amorphous Si21.1Mg18.2Ta3O37.5N20.2
functional: ML-DFT (r2SCAN)
remark: a learned potential made the glass
formation energy: -2.2 eV per atom

amorphous Si20.5Ta11.3La3.5O45.3N19.4
functional: ML-DFT (r2SCAN)
remark: a learned potential made the glass
formation energy: -2.4 eV per atom

amorphous Ga56Al35As9 oxide
functional: ML-DFT (r2SCAN)
remark: a learned potential made the glass
formation energy: -2.5 eV per atom

amorphous silicon-arsenic-antimony-selenium (7 at.% Si, 60 at.% As, 14 at.% Sb and 19 at.% Se)
functional: ML-r2SCAN+D3
remark: a learned potential made the glass
formation energy: 0.0 eV per atom

amorphous gallium-arsenic-selenium (9 at.% Ga, 27 at.% As and 64 at.% Se)
functional: ML-r2SCAN+D3
remark: a learned potential made the glass
formation energy: -0.1 eV per atom

amorphous Ge67Sc33 oxide
functional: ML-DFT (r2SCAN)
remark: a learned potential made the glass
formation energy: -2.5 eV per atom

amorphous germanium-silicon-antimony (9 at.% Ge, 58 at.% Si and 33 at.% Sb)
functional: ML-r2SCAN+D3
remark: a learned potential made the glass
formation energy: -0.1 eV per atom

amorphous La18.9Si11Al7.9O62.2
functional: ML-DFT (r2SCAN)
remark: a learned potential made the glass
formation energy: -3.4 eV per atom

amorphous Si18.7Al13.4Mg5.2O62.7
functional: ML-DFT (r2SCAN)
remark: a learned potential made the glass
formation energy: -3.0 eV per atom

amorphous bismuth-germanium-antimony-selenium (6 at.% Bi, 13 at.% Ge, 27 at.% Sb and 54 at.% Se)
functional: ML-r2SCAN+D3
remark: a learned potential made the glass
formation energy: -0.2 eV per atom

amorphous Si22.7La9.8Ti2.4O65
functional: ML-DFT (r2SCAN)
remark: a learned potential made the glass
formation energy: -3.2 eV per atom

amorphous Si22.7La7.1Ta4.1O66.2
functional: ML-DFT (r2SCAN)
remark: a learned potential made the glass
formation energy: -3.1 eV per atom

amorphous gallium-germanium-sulfur (11 at.% Ga, 52 at.% Ge and 37 at.% S)
functional: ML-r2SCAN+D3
remark: a learned potential made the glass
formation energy: -0.2 eV per atom

amorphous germanium-antimony-selenium-sulfur (20 at.% Ge, 6 at.% Sb, 12 at.% Se and 62 at.% S)
functional: ML-r2SCAN+D3
remark: a learned potential made the glass
formation energy: -0.2 eV per atom

amorphous arsenic-tellurium-selenium (29 at.% As, 21 at.% Te and 50 at.% Se)
functional: ML-r2SCAN+D3
remark: a learned potential made the glass
formation energy: 0.0 eV per atom

amorphous Ge28Si25S47
functional: ML-r2SCAN+D3
remark: a learned potential made the glass
formation energy: -0.3 eV per atom